Properties predicted by machine learning for known or invented materials

[ML-r2SCAN with HSE06's shift] amorphous Al85La15 oxynitride with 20% N (remark: a learned potential made the glass; this method failed a lab check): estimated optical band gap Eg from the Tauc plot = 5.01 eV
[ML-r2SCAN with HSE06's shift] Al-Nb-O glass (cation ratio Al:Nb = 89:11) (remark: a learned potential made the glass; this method failed a lab check): estimated optical band gap Eg from the Tauc plot = 4.50 eV
[ML-r2SCAN with HSE06's shift] B-Sr-O glass (cation ratio B:Sr = 89:11) (remark: a learned potential made the glass; this method failed a lab check): estimated optical band gap Eg from the Tauc plot = 7.33 eV
[ML-r2SCAN with HSE06's shift] Se-Si-Sn glass (25 at.% Si and 5 at.% Sn, balance Se) (remark: a learned potential made the glass; this method failed a lab check): estimated optical band gap Eg from the Tauc plot = 1.79 eV
[ML-r2SCAN with HSE06's shift] Si₃₀.₇Al₃.₃B₃O₄₇.₂N₁₅.₇ glass (remark: a learned potential made the glass; this method failed a lab check): estimated optical band gap Eg from the Tauc plot = 5.71 eV
[ML-r2SCAN with HSE06's shift] tantalum magnesium oxide glass (Ta₀.₇₃Mg₀.₂₇O₂.₀₉₅) (remark: a learned potential made the glass; this method failed a lab check): estimated optical band gap Eg from the Tauc plot = 4.79 eV
[ML-r2SCAN with HSE06's shift] Si₂₁.₄Al₁₂.₆B₃O₅₆.₇N₆.₃ glass (remark: a learned potential made the glass; this method failed a lab check): estimated optical band gap Eg from the Tauc plot = 6.17 eV
[ML-r2SCAN with HSE06's shift] hafnium magnesium silicon oxide glass (Hf₀.₄₈Mg₀.₃Si₀.₂₂O₁.₇) (remark: a learned potential made the glass; this method failed a lab check): estimated optical band gap Eg from the Tauc plot = 5.81 eV
[ML-r2SCAN with HSE06's shift] Al-Te-O glass (cation ratio Al:Te = 87:13) (remark: a learned potential made the glass; this method failed a lab check): estimated optical band gap Eg from the Tauc plot = 4.54 eV
[ML-r2SCAN with HSE06's shift] Zr-Ta-O glass (cation ratio Zr:Ta = 84:16) (remark: a learned potential made the glass; this method failed a lab check): estimated optical band gap Eg from the Tauc plot = 4.92 eV
[ML-r2SCAN with HSE06's shift] amorphous Ta55Al37Ba8 oxynitride with 10% N (remark: a learned potential made the glass; this method failed a lab check): estimated optical band gap Eg from the Tauc plot = 4.24 eV
[ML-r2SCAN with HSE06's shift] Nb-S-Pb-Si glass (26 at.% S, 25 at.% Pb and 8 at.% Si, balance Nb) (remark: a learned potential made the glass; this method failed a lab check): estimated optical band gap Eg from the Tauc plot = 1.94 eV
[ML-r2SCAN with HSE06's shift] amorphous Ta42Se29Te29 (remark: a learned potential made the glass; this method failed a lab check): estimated optical band gap Eg from the Tauc plot = 1.80 eV
[ML-r2SCAN with HSE06's shift] lanthanum titanium hafnium oxide glass (La₀.₅₇Ti₀.₂₃Hf₀.₂O₁.₇₁₅) (remark: a learned potential made the glass; this method failed a lab check): estimated optical band gap Eg from the Tauc plot = 4.69 eV
[ML-r2SCAN with HSE06's shift] hafnium aluminum lanthanum oxide glass (Hf₀.₄₇Al₀.₄La₀.₁₃O₁.₇₃₅) (remark: a learned potential made the glass; this method failed a lab check): estimated optical band gap Eg from the Tauc plot = 5.75 eV
[ML-r2SCAN with HSE06's shift] boron aluminum calcium oxide glass (B₀.₄₈Al₀.₃₅Ca₀.₁₇O₁.₄₁₅) (remark: a learned potential made the glass; this method failed a lab check): estimated optical band gap Eg from the Tauc plot = 6.74 eV
[ML-r2SCAN with HSE06's shift] amorphous Ga24As4Ti52Se20 (remark: a learned potential made the glass; this method failed a lab check): estimated optical band gap Eg from the Tauc plot = 2.66 eV
[ML-r2SCAN with HSE06's shift] Se-Ge-Te glass (32 at.% Ge and 15 at.% Te, balance Se) (remark: a learned potential made the glass; this method failed a lab check): estimated optical band gap Eg from the Tauc plot = 1.18 eV
[ML-r2SCAN with HSE06's shift] hafnium phosphorus silicon oxide glass (Hf₀.₃₈P₀.₃₃Si₀.₂₉O₂.₁₆₅) (remark: a learned potential made the glass; this method failed a lab check): estimated optical band gap Eg from the Tauc plot = 6.29 eV
[ML-r2SCAN with HSE06's shift] Ge-S-Te glass (38 at.% S and 15 at.% Te, balance Ge) (remark: a learned potential made the glass; this method failed a lab check): estimated optical band gap Eg from the Tauc plot = 0.77 eV
[ML-r2SCAN with HSE06's shift] Sr-Hf-P-O glass (cation ratio Sr:Hf:P = 81:12:7) (remark: a learned potential made the glass; this method failed a lab check): estimated optical band gap Eg from the Tauc plot = 4.34 eV
[ML-r2SCAN with HSE06's shift] Zr₂₀.₉Mg₉.₉Hf₇.₂O₅₄N₈.₁ glass (remark: a learned potential made the glass; this method failed a lab check): estimated optical band gap Eg from the Tauc plot = 4.05 eV
[ML-r2SCAN with HSE06's shift] Al₁₆.₄Si₁₅.₂Hf₉.₄O₂₉.₅N₂₉.₅ glass (remark: a learned potential made the glass; this method failed a lab check): estimated optical band gap Eg from the Tauc plot = 4.15 eV
[ML-r2SCAN with HSE06's shift] silicon lithium sodium oxide glass (Si₀.₇₁Li₀.₂Na₀.₀₉O₁.₅₆₅) (remark: a learned potential made the glass; this method failed a lab check): estimated optical band gap Eg from the Tauc plot = 6.73 eV
[ML-r2SCAN with HSE06's shift] amorphous Si63Al24Zr13 oxide (remark: a learned potential made the glass; this method failed a lab check): estimated optical band gap Eg from the Tauc plot = 5.84 eV
[ML-r2SCAN with HSE06's shift] Si₁₉.₆Y₁₆Al₄.₄O₄₀.₈N₁₉.₂ glass (remark: a learned potential made the glass; this method failed a lab check): estimated optical band gap Eg from the Tauc plot = 4.69 eV
[ML-r2SCAN with HSE06's shift] Ge-Te-Fe glass (6 at.% Te and 4 at.% Fe, balance Ge) (remark: a learned potential made the glass; this method failed a lab check): estimated optical band gap Eg from the Tauc plot = 0.44 eV
[ML-r2SCAN with HSE06's shift] amorphous Si66Y23Al11 oxynitride with 60% N (remark: a learned potential made the glass; this method failed a lab check): estimated optical band gap Eg from the Tauc plot = 4.49 eV
[ML-r2SCAN with HSE06's shift] Al-S-Se glass (26 at.% S and 23 at.% Se, balance Al) (remark: a learned potential made the glass; this method failed a lab check): estimated optical band gap Eg from the Tauc plot = 2.59 eV
[ML-r2SCAN with HSE06's shift] amorphous Y33W27Si21Zn19 oxide (remark: a learned potential made the glass; this method failed a lab check): estimated optical band gap Eg from the Tauc plot = 4.46 eV
[ML-r2SCAN with HSE06's shift] tantalum lanthanum oxide glass (Ta₀.₆₄La₀.₃₆O₂.₁₄) (remark: a learned potential made the glass; this method failed a lab check): estimated optical band gap Eg from the Tauc plot = 4.94 eV
[ML-r2SCAN with HSE06's shift] Si₁₉.₉Hf₁₂.₆Y₅.₇O₃₇.₆N₂₄.₁ glass (remark: a learned potential made the glass; this method failed a lab check): estimated optical band gap Eg from the Tauc plot = 4.18 eV